# Approximate values from a learned model for materials that may not exist

Formula & Method & Remark & Formation energy [eV/atom] \\
\hline
a-Si₀.₃₁S₀.₂₉Se₀.₂₈Ge₀.₁₂ & ML-r2SCAN+D3 & a learned potential made the glass & -0.35 \\
a-Y₀.₃₃Si₀.₂₉Sc₀.₂₁La₀.₁₇O₁.₆₅ & ML-r2SCAN & a learned potential made the glass & -3.47 \\
amorphous Ge17Sb8Te75 & ML-r2SCAN+D3 & a learned potential made the glass & 0.07 \\
amorphous Si93Mg7 oxynitride with 37% N & ML-r2SCAN & a learned potential made the glass & -2.12 \\